Surrogate-model predictions

With estimated HSE06 hybrid DFT, we obtain for Mg on In's site next to W on In's site in zinc-blende InP (F-43m) a binding energy (positive if they attract) (Mg_In(-1) + W_In(+1) → Mg_In–W_In(0)) of 0.31 eV. Calculations on Se on C's site next to interstitial C in C (Fd-3m) with ML-predicted HSE06 hybrid DFT yield a binding energy (positive if they attract) (Se_C(0) + C_i(0) → Se_C–C_i(0)) of 5.14 eV. With ML-estimated HSE06 hybrid DFT, we obtain for a Si–Ni defect pair (Si_Ga–Ni_i) in GaN a binding energy (positive if they attract) (Si_Ga(+1) + Ni_i(+2) → Si_Ga–Ni_i(+3)) of -1.25 eV. With ML-estimated HSE06 hybrid DFT, we obtain for a vacancy–Cr defect pair (V_Zn–Cr_i) in zinc-blende ZnS a binding energy (positive if they attract) (v_Zn(0) + Cr_i(+2) → v_Zn–Cr_i(+2)) of 1.5 eV. With ML-HSE06 hybrid DFT, we obtain for a Ta–Ti defect pair (Ta_W–Ti_W) in tungstenite (WS2) (P63/mmc) a binding energy (positive if they attract) (Ta_W(-1) + Ti_W(0) → Ta_W–Ti_W(-1)) of -0.05 eV. With ML-estimated HSE06 hybrid DFT, we obtain for a P–Cr defect pair (P_Al–Cr_i) in θ-Al2O3 (C2/m) a binding energy (positive if they attract) (P_Al(0) + Cr_i(+1) → P_Al–Cr_i(+1)) of 1.25 eV. With ML-predicted HSE06 hybrid DFT, we obtain for a defect pair of substitutional Si on the Sr site and substitutional K on the Ti site in tetragonal SrTiO<sub>3</sub> (#140) a binding energy (positive if they attract) (between neutral defects) of 4.74 eV. With estimated HSE06 hybrid DFT, we obtain for a Lu–vacancy defect pair (Lu_Ga–V_Ga) in beta-Ga2O3 a binding energy (positive if they attract) (between neutral defects) of 0.5 eV. Calculations on interstitial Fe next to interstitial N in diamond cubic Si (Fd-3m) with estimated HSE06 hybrid DFT yield a binding energy (positive if they attract) (between neutral defects) of 1.46 eV. With ML-predicted HSE06 hybrid DFT, we obtain for a Ge–Re defect pair (Ge_Si–Re_C) in 4H-SiC (P63mc) a binding energy (positive if they attract) (Ge_Si(0) + Re_C(+3) → Ge_Si–Re_C(+3)) of 0.14 eV. Calculations on an As–Zn defect pair (As_O–Zn_Sn) in rutile SnO2 (P42/mnm) with estimated HSE06 hybrid DFT yield a binding energy (positive if they attract) (Fermi level at mid-gap) of 4.21 eV. With ML-HSE06 hybrid DFT, we obtain for a P–S defect pair (P_Si–S_N) in β-Si3N4 a binding energy (positive if they attract) (P_Si(-3) + S_N(-1) → P_Si–S_N(-4)) of 1.42 eV. Calculations on a Li–S defect pair (Li_Si–S_O) in low quartz (SiO2) with ML-estimated HSE06 hybrid DFT yield a binding energy (positive if they attract) (Li_Si(+1) + S_O(+1) → Li_Si–S_O(+2)) of 7.17 eV. Calculations on a Ba–Ni defect pair (Ba_Hf–Ni_i) in monoclinic HfO2 (P21/c) with ML-predicted HSE06 hybrid DFT yield a binding energy (positive if they attract) (Ba_Hf(0) + Ni_i(+2) → Ba_Hf–Ni_i(+2)) of 0.75 eV. Calculations on a Ga–Ge defect pair (Ga_Zn–Ge_Zn) in ZnO with surrogate HSE06 hybrid DFT yield a binding energy (positive if they attract) (Ga_Zn(+1) + Ge_Zn(+2) → Ga_Zn–Ge_Zn(+3)) of -0.94 eV. Calculations on a F–Mn defect pair (F_i–Mn_i) in Ge with ML-predicted HSE06 hybrid DFT yield a binding energy (positive if they attract) (Fermi level at the conduction band's bottom) of 0.61 eV.